# Properties predicted by machine learning for known or invented materials (not first-principles results)

ML-r2SCAN+rVV10 run on amorphous Al18.2Nb11.1Ba7.8O62.9 (remark: a learned potential made the glass) finished: material density = 4.14 g/cm^3
ML-r2SCAN+rVV10 run on amorphous Si27.2Y11.1O43.2N18.5 (remark: a learned potential made the glass) finished: material density = 3.49 g/cm^3
ML-r2SCAN+rVV10 run on amorphous Al28.2Ta8.4O63.4 (remark: a learned potential made the glass) finished: material density = 4.79 g/cm^3
ML-r2SCAN+rVV10 run on amorphous W19.4Sn3.4Ta3.4O73.7 (remark: a learned potential made the glass) finished: material density = 5.71 g/cm^3
ML-r2SCAN meta-GGA run on iron-niobium-boron glass (49 at.% Fe, 24 at.% Nb and 27 at.% B) (remark: a learned potential made the glass) finished: material density = 7.55 g/cm^3
ML-r2SCAN+rVV10 run on amorphous Ga33.7In3.7Zn3.3O59.3 (remark: a learned potential made the glass) finished: material density = 5.43 g/cm^3
ML-r2SCAN+rVV10 run on amorphous W23.7Zr1.8O74.6 (remark: a learned potential made the glass) finished: material density = 5.35 g/cm^3
ML-r2SCAN+rVV10 run on amorphous Co62Mg38 oxide (remark: a learned potential made the glass) finished: material density = 4.61 g/cm^3
ML-r2SCAN+rVV10 run on amorphous germanium-antimony-sulfur (32 at.% Ge, 36 at.% Sb and 32 at.% S) (remark: a learned potential made the glass) finished: material density = 4.73 g/cm^3
ML-r2SCAN+rVV10 run on amorphous Y17.3Al13.5Ti7.7O61.5 (remark: a learned potential made the glass) finished: material density = 4.33 g/cm^3
ML-r2SCAN+rVV10 run on amorphous silver-tellurium (43 at.% Ag and 57 at.% Te) (remark: a learned potential made the glass) finished: material density = 7.33 g/cm^3
ML-r2SCAN meta-GGA run on amorphous niobium-silicon-boron (35 at.% Nb, 16 at.% Si and 49 at.% B) (remark: a learned potential made the glass) finished: material density = 6.29 g/cm^3
ML-r2SCAN meta-GGA run on amorphous phosphorus-nitrogen (81 at.% P and 19 at.% N) (remark: a learned potential made the glass) finished: material density = 2.96 g/cm^3
ML-r2SCAN+rVV10 run on amorphous zinc-arsenic-selenium (11 at.% Zn, 9 at.% As and 80 at.% Se) (remark: a learned potential made the glass) finished: material density = 4.40 g/cm^3
ML-r2SCAN meta-GGA run on iron-cobalt-boron-carbon glass (68 at.% Fe, 13 at.% Co, 10 at.% B and 9 at.% C) (remark: a learned potential made the glass) finished: material density = 7.53 g/cm^3
ML-r2SCAN+rVV10 run on amorphous arsenic-antimony-tellurium-sulfur (11 at.% As, 24 at.% Sb, 35 at.% Te and 30 at.% S) (remark: a learned potential made the glass) finished: material density = 4.91 g/cm^3